| Compound | Symmetry | System | Method | Remark | (0/−) defect level above the top of the valence band [eV] |
|---|---|---|---|---|---|
| Cu₂In₂Te₃S | C2 | Sn_In defect | ML-HSE06 | further charges may be stable | 0.91 |